Estimates, from a fitted model

Columns: ML-estimated E_g [electronvolts]; ML-estimated room-temperature thermal conductivity [W/(cm K)]; ML-estimated linear thermal expansion coefficient [ppm/K]; ML-estimated bulk modulus [GPa]
orthorhombic Y₀.₉₈Eu₀.₀₀₉₅Dy₀.₀₀₀₅Tb₀.₀₁AlO₃ (Pnma, #62) | 7.6 0.070 8.2 210
Al₄Pb₉O₁₅ | 3.1 0.021 12.5 40
Ge₀.₃Sn₀.₇O | 1.4 0.036 15.2 40
Cs₂Ca₁.₅Ba₀.₅Se₃O₁₂ | 5.0 0.012 21.7 30
RbLuSe₁.₉₅S₀.₀₅ | 3.2 0.020 16.0 42
K2Ag2Ge0.2Sn0.8Se4 | 1.9 0.0039 24.6 23
YBi₀.₂₅Sb₀.₇₅Pt | 0.08 0.023 10.0 120
P₀.₉₂Ge₀.₀₈ | 1.3 0.051 11.6 27
CsNbSe2O6.9S0.1 | 4.0 0.012 20.5 29
Ca₄O₀.₈₅P₀.₁₅Cl₆ | 5.9 0.014 22.8 41
Ba₃Cu₂O₄F₂ | 1.7 0.020 16.0 80
MgAl0.8Fe3.2NiO8 (Fd-3m) | 2.0 0.064 8.7 190
Ba₂Ti₄O₉F₂ | 3.2 0.021 10.9 110
N4Zr0.04C2.96 | 3.5 0.10 18.7 19
Y₁.₇₅Er₀.₂₅HfS₅ | 1.6 0.013 12.0 90
FePbIO2 | 2.0 0.018 15.3 45
Ga₂GePdS₆ | 2.2 0.032 10.0 32
K2ZnSb2Se7 | 1.7 0.0070 24.5 19
B₂Si₂O₇ | 8.3 0.08 9.8 80
K₀.₆O₄Rb₀.₄Tc | 3.6 0.017 45.3 20
WS₁.₅₉Se₀.₄₁ | 2.0 0.55 7.4 57
SnS₀.₆O₀.₄ | 1.2 0.014 15.4 32
K₀.₆Cs₂.₄Ta₂AsS₁₁ | 2.2 0.0072 26.3 18
LiGdS₂ | 3.4 0.021 17.0 50